These calculated values have been blurred a little, so none is exact

approximate HSE06 gives B on Si's site next to C on Si's site in 3C-SiC (F-43m) an energy released by the reaction B_Si(-1) + C_Si(0) → B_Si–C_Si(-1) of 0.09 eV.
approximate HSE06 gives the C_O-F_O complex in α-Al2O3 a binding energy (positive if they attract) (Fermi level at the conduction band's bottom) of 1.21 eV.
approximate HSE06 predicts that the Li_Ga-O_N complex in wurtzite GaN has a binding energy, neutral complex from neutral partners of 3.81 eV.
approximate HSE06 gives a nearest-neighbor pair of a missing oxygen atom and nitrogen at an oxygen site in monoclinic HfO2 (P21/c) an energy released by the reaction N_O(-1) + v_O(0) → N_O–v_O(-1) of 0.26 eV.
approximate HSE06 gives a single Zn atom replacing Ga adjacent to one Zn atom in place of a host Ga atom in CuAu-type InGaAs2 (an ordered alloy) a binding energy (positive if they attract) (Zn_Ga(-1) + Zn_Ga(-1) → Zn_Ga–Zn_Ga(-2)) of -0.01 eV.
approximate HSE06 gives the Hf_Zr-V_Zr complex in monoclinic ZrO2 (remark: Hf_Zr–v_Zr can rearrange into a lower defect; v_Zr can rearrange into a lower defect) a pair binding energy (Hf_Zr(0) + v_Zr(-4) → Hf_Zr–v_Zr(-4)) of 0.41 eV.
approximate HSE06 gives Zr occupying one In site next to Zn on the In sublattice in bixbyite In2O3 (remark: the host may rearrange around Zn_In(+1)) a binding energy of the pair in charge state +2 of -0.4 eV.
approximate HSE06 gives the La_Hf-N_O pair in HfZrO4 (Pc) (an ordered alloy) a stabilization energy of the pair in La_Hf(-1) + N_O(-1) → La_Hf–N_O(-2) of -0.28 eV.